# Output of a DFT surrogate for real and hypothetical materials (not calculations)

crystal & symmetry & functional & remark & result \\
\hline
Ni3Re on amorphous HfO2 & - & ML-r2SCAN & a learned potential made the glass; this method failed a lab check & effective workfunction Φ$_{eff}$ 4.28 eV \\
Zn(0001) on TiC(001) (rock salt structure) & - & ML-r2SCAN+rVV10 & this method failed a lab check & interfacial cleavage energy 1.53 J/m2 \\
monolayer SnSe2 on PdBi2 & - & ML-r2SCAN+rVV10 with HSE06 band edges & this method failed a lab check & φ$_{Bn}$ 0.08 eV \\
AgMn$_4$O$_8$ & No. 12 & ML-HSE06 & - & predicted E$_g$ 1.16 eV \\
SrSnO$_3$/BiSc$_x$In$_{1-x}$O$_3$ (x = 0.25) interface (substrate: BaTi$_{0.25}$Ge$_{0.75}$O$_3$(001)) & - & an ML model of a dielectric-dependent hybrid+SOC & this method failed a lab check & band offset VBM(SrSnO$_3$) − VBM(BiSc$_{0.25}$In$_{0.75}$O$_3$) -1.63 eV \\
TeO$_2$(101) (P4$_1$2$_1$2) on a Li$_2$Se(111) (Fm-3m) substrate & - & ML-r2SCAN+rVV10 & this method failed a lab check & work of separation (WoS) 0.60 J/m2 \\
Rb2BaF4 & Pbam & ML-r2SCAN & - & electron effective mass 0.55 m_0 \\
HfZr$_2$O$_6$ & No. 123 & ML-HSE06 & - & predicted E$_g$ 4.35 eV \\